At the ML-DFT (r2SCAN) level, glassy Nb2O5-La2O3-SiO2 (molar ratio 74.3:9.2:16.5) (remark: a learned potential made the glass) shows an ε(0) of 20.9.

At the ML-r2SCAN+U level, Hf6SnN4O8 in R-3m shows an electronic part of the relative permittivity (ε_el) of 5.58.

At the ML-DFT (r2SCAN) level, the (110) facet of Zn24Mo3WAu8 in C2 shows an electron work function of 4.43 eV.

At the ML-DFT (r2SCAN) level, the (001) facet of NiCu4Ge in P4/nmm shows an electron work function of 4.67 eV.

According to ML-DFT (r2SCAN), Tl3In2Ga3O12 in Ia-3d has an electron effective mass of 0.184 m0.

According to ML-DFT (r2SCAN), Mg35Se in P3m1 has a heat of formation of -0.04 eV/atom.

At the ML-DFT (r2SCAN) level, Hf3Si2 deposited on diamond(001) shows an energy per unit interface area of 3.68 J/m2.

At the ML-DFT (r2SCAN) level, CuNiF7 in C2/c (remark: without LO-TO splitting) shows an ω_max(Γ) of 684 cm^-1.

According to ML-r2SCAN+rVV10 with HSE06 band edges, the AgMg(110)/corundum-type Al2O3(11−20) interface has an n-SBH of 2.78 eV.

At the ML-r2SCAN+rVV10 level, TaBeTl6Te2S9 in P21/c shows an electron effective mass of 1.12 m0.

According to ML-DFT (r2SCAN), Hf5Ga3 deposited on Si(001), with segregated Er has an energy per unit interface area of 0.09 J/m2.

According to ML-r2SCAN with HSE06 band edges, Be5Au deposited on c-BN(001) (remark: this method failed a lab check) has an n-SBH of 2.73 eV.

At the ML-r2SCAN with hybrid band edges level, a-Be0.9In0.1O1.05 on Si3Ge (remark: a learned potential made the glass; this method failed a lab check) shows a conduction band offset (Be0.9In0.1O1.05 relative to Si3Ge) of 1.79 eV.

According to ML-r2SCANh, Ba2MgB2S6 in R-3m has a predicted band gap E_g of 3.04 eV.

According to ML-r2SCAN+rVV10, glassy SiO2-TiO2-ZnO (molar ratio 67:27:6) (remark: a learned potential made the glass) has a mass density (ρ) of 2.64 g/cc.

At the ML-DFT (r2SCAN) level, the (010) facet of Sn3RuIn in Cm shows an electron work function of 4.25 eV.

According to ML-r2SCAN+rVV10, the Pd(111)/ReB2(11−20) interface (remark: this method failed a lab check) has a reversible work per unit area to separate the interface into two free surfaces of 4.85 J/m2.

According to ML-r2SCAN with HSE06's shift, amorphous Ca55Si31Al14 oxide (remark: a learned potential made the glass; this method failed a lab check) has a predicted optical gap E_opt from Tauc extrapolation of 5.85 eV.

According to ML-r2SCANh, Tb3InO6 in P-62m has a static relative permittivity of 14.1.

At the ML-DFT (r2SCAN) level, La2Co2Si2C in C2/m shows a predicted band gap E_g of 0.00 eV.

At the ML-r2SCAN with HSE06 band edges level, VNi2Ga on α-Ga2O3(11-20) (remark: this method failed a lab check) shows an n-SBH of 0.53 eV.

According to ML-r2SCAN+U, Fe3Bi(AsO4)4 in Pm has an electron effective mass of 16.7 m0.

According to ML-DFT (r2SCAN), BaBi2Sb2Ir4S11 in P21 has a bulk elastic modulus of 79 GPa.

According to ML-hybrid DFT (HSE06), the (010) facet of MgTiSiO5 in Cc (from the bulk band edges) has an ionization potential (IP) of 8.94 eV.

According to ML-DFT (r2SCAN), CaSb3Pt2Au4C in P-31m has an electron-phonon resistivity at 300 K of 51 μΩ-cm.

According to ML-r2SCANh, PbNd3MgSb3O14 in R-3m has an electronic part of the relative permittivity (ε_el) of 4.15.

According to ML-r2SCAN+rVV10, SrS(100) deposited on SrCaSn(101) (remark: this method failed a lab check) has a work per unit area to separate the interface into two free surfaces of 0.72 J/m2.

At the ML-DFT (r2SCAN) level, paired Si-on-Sn and Sn-on-Si antisites in SiSn2 in I4/mcm (charge: 0) shows a site-exchange energy for two neighboring atoms of 0.50 eV.

At the ML-DFT (r2SCAN) level, CeSb7O12 in P21/c shows a κ_L (avg., isotopically pure, 300 K, r2SCAN-BTE) of 1.13 W m⁻¹ K⁻¹.

According to ML-GW (G0W0@r2SCAN), Cd3BeS4 in I-42m has a predicted band gap E_g of 3.10 eV.

At the ML-DFT (r2SCAN) level, Mn3Ru3CuSi4 in P-4m2 shows a heat of formation of -0.44 eV/atom.

At the ML-r2SCAN+rVV10 with HSE06 band edges level, BaO(100)/BaTe2(100) shows a valence-band offset (BaO minus BaTe2) of -1.38 eV.